Surrogate-model predictions for possibly hypothetical materials (not first-principles results)

Within ML-DFT-r2SCAN, SiO2/HfO2 (amorphous, oxide dipole layer with Ga/Ag = 75/25) (remark: a learned potential made the glass; this method failed a lab check; the HfO2 is largely crystalline) is found to have a ΔVth of -0.33 V. SiO2/HfO2 (amorphous, oxide dipole layer with Th/Ti = 75/25) was studied in ML-DFT-r2SCAN (remark: a learned potential made the glass; this method failed a lab check; the HfO2 is largely crystalline), where its ΔVth equals -0.30 V. Within ML-DFT-r2SCAN, SiO2/HfO2 (amorphous, oxide dipole layer with In/Pr = 75/25) (remark: a learned potential made the glass; this method failed a lab check; the HfO2 is largely crystalline) is found to have a ΔVth of -0.29 V. amorphous SiO2/HfO2 with an oxide layer of 50% Bi and 50% Yb was studied in ML-DFT-r2SCAN (remark: a learned potential made the glass; this method failed a lab check; the HfO2 is largely crystalline), where its ΔVth equals -0.54 V. SiO2/HfO2 (amorphous, oxide dipole layer with Rb/Nb = 75/25) was studied in ML-DFT-r2SCAN (remark: a learned potential made the glass; this method failed a lab check; the HfO2 is largely crystalline), where its ΔVth equals -1.65 V. Within ML-DFT-r2SCAN, amorphous SiO2/HfO2 with an oxide layer of 75% Mo and 25% Ba (remark: a learned potential made the glass; this method failed a lab check; the HfO2 is largely crystalline) is found to have a ΔVth of -0.67 V. Within ML-DFT-r2SCAN, amorphous SiO2/HfO2 with an oxide layer of 75% Lu and 25% Al (remark: a learned potential made the glass; this method failed a lab check; the HfO2 is largely crystalline) is found to have a ΔVth of -0.18 V. amorphous SiO2/HfO2 with an oxide layer of 75% Sn and 25% Ta was studied in ML-DFT-r2SCAN (remark: a learned potential made the glass; this method failed a lab check; the HfO2 is largely crystalline), where its ΔVth equals -0.09 V. SiO2/HfO2 (amorphous, oxide dipole layer with Pm/Sn = 75/25) was studied in ML-DFT-r2SCAN (remark: a learned potential made the glass; this method failed a lab check; the HfO2 is largely crystalline), where its ΔVth equals -0.44 V. amorphous SiO2/HfO2 with an oxide layer of 50% Gd and 50% Dy was studied in ML-DFT-r2SCAN (remark: a learned potential made the glass; this method failed a lab check; the HfO2 is largely crystalline), where its ΔVth equals -0.41 V. SiO2/HfO2 (amorphous, oxide dipole layer with Ti/Tl = 75/25) was studied in ML-DFT-r2SCAN (remark: a learned potential made the glass; this method failed a lab check; the HfO2 is largely crystalline), where its ΔVth equals -0.35 V. SiO2/HfO2 (amorphous, oxide dipole layer with W/Ta = 50/50) was studied in ML-DFT-r2SCAN (remark: a learned potential made the glass; this method failed a lab check; the HfO2 is largely crystalline), where its ΔVth equals -0.22 V. SiO2/HfO2 (amorphous, oxide dipole layer with Tl/Ta = 75/25) was studied in ML-DFT-r2SCAN (remark: a learned potential made the glass; this method failed a lab check; the HfO2 is largely crystalline), where its ΔVth equals -0.97 V. SiO2/HfO2 (amorphous, oxide dipole layer with Pb/Th = 75/25) was studied in ML-DFT-r2SCAN (remark: a learned potential made the glass; this method failed a lab check; the HfO2 is largely crystalline), where its ΔVth equals -0.74 V. SiO2/HfO2 (amorphous, oxide dipole layer with Ca/Pb = 75/25) was studied in ML-DFT-r2SCAN (remark: a learned potential made the glass; this method failed a lab check; the HfO2 is largely crystalline), where its ΔVth equals -0.91 V. Within ML-DFT-r2SCAN, amorphous SiO2/HfO2 with an oxide layer of 50% Eu and 50% P (remark: a learned potential made the glass; this method failed a lab check; the HfO2 is largely crystalline) is found to have a ΔVth of -0.41 V. Within ML-DFT-r2SCAN, SiO2/HfO2 (amorphous, oxide dipole layer with In/Li = 75/25) (remark: a learned potential made the glass; this method failed a lab check; the HfO2 is largely crystalline) is found to have a ΔVth of -0.42 V. Within ML-DFT-r2SCAN, amorphous SiO2/HfO2 with an oxide layer of 50% Sr and 50% Zr, at 10.9×10¹⁴ cations/cm² (remark: a learned potential made the glass; this method failed a lab check; the HfO2 is largely crystalline) is found to have a ΔVth of -0.69 V. amorphous SiO2/HfO2 with an oxide layer of 75% Rb and 25% Ba was studied in ML-DFT-r2SCAN (remark: a learned potential made the glass; this method failed a lab check; the HfO2 is largely crystalline), where its ΔVth equals -2.05 V. Within ML-DFT-r2SCAN, SiO2/HfO2 (amorphous, oxide dipole layer with Cs/Sr = 75/25) (remark: a learned potential made the glass; this method failed a lab check; the HfO2 is largely crystalline) is found to have a ΔVth of -2.06 V. Within ML-DFT-r2SCAN, amorphous SiO2/HfO2 with an oxide layer of 50% B and 50% Na, at 10.9×10¹⁴ cations/cm² (remark: a learned potential made the glass; this method failed a lab check; the HfO2 is largely crystalline) is found to have a ΔVth of -1.10 V. an amorphous SiO2/HfO2 stack with an oxide layer whose cations are 50% gadolinium and 50% scandium at a combined areal density of 10.9×10¹⁴ cm⁻² was studied in ML-DFT-r2SCAN (remark: a learned potential made the glass; this method failed a lab check; the HfO2 is largely crystalline), where its ΔVth equals -0.30 V. Within ML-DFT-r2SCAN, amorphous SiO2/HfO2 with an oxide layer of 75% Te and 25% La (remark: a learned potential made the glass; this method failed a lab check; the HfO2 is largely crystalline) is found to have a ΔVth of -0.73 V. Within ML-DFT-r2SCAN, an amorphous SiO2/HfO2 gate stack with 10.9×10¹⁴ cations/cm² in its SrO_x dipole layer (remark: a learned potential made the glass; this method failed a lab check; the HfO2 is largely crystalline) is found to have a ΔVth of -1.15 V.